Machine-learning estimates, not calculations

compound  theory  remark  interfacial work of separation [J m-2]
Pm-3n Nb3Pt(111) on P63/mmc NbSe2(0001)  estimated r2SCAN+rVV10  -  2.53
IrO₂(100)/Au(111) interface  estimated r2SCAN+rVV10  -  1.39
Fm-3m ScSe(100) on Cmcm DyCl3(001)  estimated r2SCAN+rVV10  this method failed a lab check: work of separation  0.75
Be(0001)/CoB(210) interface  estimated r2SCAN+rVV10  -  3.86
TbMg(110)/NdGa₂(0001) interface  estimated r2SCAN+rVV10  -  2.04
Fd-3m HfMo2(100) on P-3m1 SrMg2As2(0001)  estimated r2SCAN+rVV10  this method failed a lab check: work of separation  2.38
BaSnO₃(100)/LaOF(001) interface  estimated r2SCAN+rVV10  -  1.98
P4/mmm TiAlN2(110) [rock salt (100)] on I4/mmm In(110)  estimated r2SCAN+rVV10  -  0.83
Gd₂O₃(110)/SiC(110) (F4̄3m) interface  estimated r2SCAN+rVV10  -  2.1
Pm-3m TiIr3(110) on I4/mcm Fe2B(211)  estimated r2SCAN+rVV10  -  4.76
Fm-3m TaC(100) on F-43m NiMnSb(100)  estimated r2SCAN+rVV10  -  2.36
ThN(100)/Cu₂ZnGeTe₄(001) interface  estimated r2SCAN+rVV10  this method failed a lab check: work of separation  1.91
Li(110)–Pt-ended delafossite-type PtCoO₂(0001) interface  estimated r2SCAN+rVV10  this method has passed no lab check, and failed one on pairs that react  3.75
SrAg₅(0001)/AgGaS₂(103) interface  estimated r2SCAN+rVV10  this method failed a lab check: work of separation  1.45
Fe₄N(111)/α-W(110) interface  estimated r2SCAN+rVV10  -  5.44
InBi(102)/LaPt₂(111) interface  estimated r2SCAN+rVV10  -  1.87